Values estimated by a neural network for possibly hypothetical materials

Calculations on orthorhombic Ga3 In1 O20 Zn14 (Fmm2) with ML-HSE06 yield an estimated band gap of 2.53 eV.
Calculations on orthorhombic As1 Cd1 Na1 O4 (Cmcm) with ML-HSE06 yield an estimated band gap of 3.73 eV.
Calculations on rhombohedral Ba2 Hf7 O16 (R-3) with ML-DD-RSH-CAM with spin-orbit coupling yield an estimated band gap of 6.97 eV.
With ML-HSE06, we obtain for BrPt2F12 (P-1) an estimated band gap of 1.07 eV.
With ML-HSE06, we obtain for monoclinic Ge1 O8 Rh2 Zn3 (C2/m) an estimated band gap of 2.91 eV.
With ML-evGW0, we obtain for monoclinic Co1 Ir4 Sb9 Te3 (C2/m) an estimated band gap of 0.68 eV.
With ML-HSE06, we obtain for CsThF6 (R-3) an estimated band gap of 7.27 eV.
With ML-HSE06, we obtain for HfZr2PbO8 (P2) an estimated band gap of 3.79 eV.
Calculations on monoclinic O13 Rb2 Zr6 (C2/m) with ML-HSE06 yield an estimated band gap of 5.69 eV.
With ML-GW (G0W0@HSE06), we obtain for monoclinic As1 Mg1 Tl1 (P21/m) an estimated band gap of 0.82 eV.
With ML-G0W0 with spin-orbit coupling, we obtain for orthorhombic Mn1 O4 Te1 (Cmmm) an estimated band gap of 1.31 eV.
Calculations on monoclinic Cr3 O16 Ti2 W1 (P21/m) with ML-HSE06 yield an estimated band gap of 2.94 eV.